A machine-learned model estimated all of the following values to approximate the stated functional; they are not calculations or measurements. Some random noise has been added.

The table lists the surrogate r2SCAN interfacial dopant segregation energy for Mo at an interstitial site in the interfacial region of NbNi3/Si(111) (remark: an idealized interface) as -2.6 eV.
Entry for the Cr3Si/SiGe(110) heterointerface hosting C substituting for Si (remark: an idealized interface): surrogate r2SCAN segregation energy (best interface site versus semiconductor bulk, negative values favour pile-up) = -1.2 eV.
At the surrogate r2SCAN level, the best-site segregation energy (interface minus semiconductor interior) for an interface between Mo3Si and Si(111) containing one Li atom in an interstitial position (remark: an idealized interface) is -0.35 eV.
The value we adopt for the surrogate r2SCAN interfacial dopant segregation energy of Be on the Si sublattice at the plane of contact between amorphous Ta0.9Nb0.1O2.5 and Si(001) (remark: an idealized interface; a learned potential made the glass) is about -0.63 eV.
The surrogate r2SCAN value of the segregation energy (energy change on moving the dopant from inside the semiconductor to its most stable interface site) for an interstitial Au atom located at the Si(110)/Ti3Cu4 (relaxed from COD 1525233) boundary (remark: an idealized interface) is -3.0 eV.
For substitutional Te where NiGa (CsCl type) meets SiGe(001) (remark: an idealized interface), the interface segregation energy at the surrogate r2SCAN level of theory is -1.86 eV.
Evaluating the dopant segregation energy (positive if the dopant prefers the semiconductor interior to every interface site) for the Ni interstitial at the CuSe2 (relaxed from COD 4105298)/Si(001) interface (remark: an idealized interface) with surrogate r2SCAN gives -1.06 eV.
According to surrogate r2SCAN, the interface segregation energy (referenced to the dopant inside the semiconductor, negative if the best interface site attracts it) for substitutional Sb on the Ge site at the interface of Ge(111) with an overlayer of Gd3Si5 (remark: an idealized interface) equals -1.26 eV.
Our surrogate r2SCAN estimate of the energy of segregation (dopant at the optimal interface site minus dopant in the semiconductor) for an interstitial Pd atom at the interface between amorphous Al0.6Nd0.4O1.5 and Si(001) (remark: an idealized interface; a learned potential made the glass) is -0.6 eV.
When Pb on Si(001) with the Al_Si substitutional defect at the interface (remark: an idealized interface) is treated with surrogate r2SCAN, the best-site segregation energy (interface minus semiconductor interior) is about -0.8 eV.
Evaluating the best-site segregation energy (interface minus semiconductor interior) for the Li interstitial at the junction of amorphous SiO1.22N0.52 and Si(001) (remark: an idealized interface; a learned potential made the glass) with surrogate r2SCAN gives about -1.5 eV.
